Surrogate-model predictions

[ML-predicted r2SCAN+rVV10] Fm-3m HgF2(110) on Cc Cu2SiSe3(010): work of separation (WoS) = 1.81 J m-2
[ML-predicted r2SCAN+rVV10] P4132 Ta3Al2C(100) on Fm-3m ZrN(100): work of separation (WoS) = 3.5 J m-2
[ML-predicted r2SCAN+rVV10] ZnAl2Te4(100)/CdGeAs2(100) interface: work of separation (WoS) = 1.34 J m-2
[ML-predicted r2SCAN+rVV10] TiRe(110)/CoGe2(201) interface: work of separation (WoS) = 4.38 J m-2
[ML-predicted r2SCAN+rVV10] P63/mmc Ti(10-11) on P6/mmm CoSn(0001): work of separation (WoS) = 4.74 J m-2
[ML-predicted r2SCAN+rVV10] hexagonal Co(0001)/LiBr(100) interface (remark: this method failed a lab check: work of separation): work of separation (WoS) = 0.39 J m-2
[ML-predicted r2SCAN+rVV10] Nb3Ge(100)/PaAs2(001) interface: work of separation (WoS) = 2.45 J m-2
[ML-predicted r2SCAN+rVV10] MgAl2O4(100)/CsCl(100) interface: work of separation (WoS) = 1.16 J m-2
[ML-predicted r2SCAN+rVV10] Pt3Ge2(100)/Co2Si(001) interface: work of separation (WoS) = 3.57 J m-2
[ML-predicted r2SCAN+rVV10] Sb2Te(0001)/Bi2Te2Se(0001) interface (remark: this method failed a lab check: work of separation): work of separation (WoS) = 0.36 J m-2
[ML-predicted r2SCAN+rVV10] Pm-3m NdZn(100) on I4/mmm BaO2(001) (remark: this method failed a lab check: work of separation): work of separation (WoS) = 5.34 J m-2
[ML-predicted r2SCAN+rVV10] Ca(001) on Mo2C(111) (ζ-Fe2N structure) (remark: this method has passed no lab check, and failed one on pairs that react): interfacial cleavage energy = 2.25 J m-2
[ML-predicted r2SCAN+rVV10] P6/mmm YB2(11-20) on R32 Ni3S2(10-11): work of separation (WoS) = 2.36 J m-2
[ML-predicted r2SCAN+rVV10] NiSb(10-11)/WSe2(0001) interface (remark: this method failed a lab check: work of separation): work of separation (WoS) = 0.81 J m-2
[ML-predicted r2SCAN+rVV10] Nb5Te4(110)/LiGa(111) interface: work of separation (WoS) = 0.62 J m-2
[ML-predicted r2SCAN+rVV10] TiB(001)/TaC(100) interface: work of separation (WoS) = 4.18 J m-2
[ML-predicted r2SCAN+rVV10] C2/m Sc2Si2O7(010) on P63mc ZnO(0001)A: work of separation (WoS) = 1.82 J m-2
[ML-predicted r2SCAN+rVV10] HoTl(110)/CoAsS(010) interface (remark: this method failed a lab check: work of separation): work of separation (WoS) = 2.05 J m-2
[ML-predicted r2SCAN+rVV10] Nb2C(100)/Ag2SeO4(001) interface (remark: this method failed a lab check: work of separation): work of separation (WoS) = 4.22 J m-2
[ML-predicted r2SCAN+rVV10] SrAg5(10-10)/NaScO2(10-11) interface (remark: this method failed a lab check: work of separation): work of separation (WoS) = 1.05 J m-2
[ML-predicted r2SCAN+rVV10] Ru(10-10)/CaSb2O6(11-20) interface (remark: this method failed a lab check: work of separation): work of separation (WoS) = 2.78 J m-2
[ML-predicted r2SCAN+rVV10] Fm-3m ThGe(100) on P63/mmc AuSn(10-11): work of separation (WoS) = 1.89 J m-2
[ML-predicted r2SCAN+rVV10] Fm-3m HoTe(100) on P4/mmm FeNi(101): work of separation (WoS) = 2.1 J m-2
[ML-predicted r2SCAN+rVV10] Cu2GeTe3(010)/Ta2N(11-2-1) interface: work of separation (WoS) = 1.98 J m-2